Surrogate-model predictions

alpha-germanium, (Ti_Ge–Nᵢ) defect complex
functional: estimated DFT-HSE06
remark: shallow levels aren't counted
(-1/0) CTL above the VBM: 0.5 eV

tetragonal SrTiO3 (I4/mcm), Cl on O's site next to Zn on Sr's site
functional: surrogate DFT-HSE06
E_bind (positive if bound) for Fermi energy at the conduction band edge: 0.47 eV

α-quartz germanium dioxide (P3₁21), (Sc_Ge–Fᵢ) defect complex
functional: estimated DFT-HSE06
remark: shallow levels aren't counted
(-1/0) CTL above the VBM: 2.03 eV

θ-alumina, (Mg_Al–Cuᵢ) defect complex
functional: estimated DFT-HSE06
E_bind (positive if bound) for Fermi energy at the valence band edge: 1.01 eV

wurtzite gallium nitride, (Li_Ga–Sr_Ga) defect complex
functional: ML-estimated DFT-HSE06
E_bind (positive if bound) for neutral defects: 1.83 eV

cuprite (cuprous oxide), (Mg_Cu–Sc_Cu) defect complex
functional: ML-estimated DFT-HSE06
E_bind (positive if bound) for neutral defects: 0.19 eV

zinc blende aluminum arsenide, Lu hopping between interstitial positions, 1+ charge state
functional: ML-DFT-r2SCAN
migration barrier: 1.7 eV

Si (Fd-3m), Ta migration by the interstitial mechanism, diamond-cubic, charge +2
functional: ML-predicted DFT-r2SCAN
migration barrier: 2.36 eV